Predictions of a model fitted to DFT for known or invented materials

According to ML-r2SCANh, ZnMnC2O6 (P2_1/c) has a FM stabilisation energy against the most favourable competing order of -6 meV per magnetic atom.